Machine-learning estimates, not calculations

formula  theory  remark  work of separation [J/m²]
Ta(110) on NiSi(210)  ML-predicted r2SCAN+rVV10  this method has passed no lab check, and failed one on pairs that react  4.24